Surrogate-model predictions

Calculations on germanium in place of one zirconium atom next to tungsten replacing a zirconium atom in monoclinic ZrO2 with ML-HSE06 (remark: shallow levels aren't counted) yield a ε(+3/+2) referenced to the valence band edge of 0.16 eV.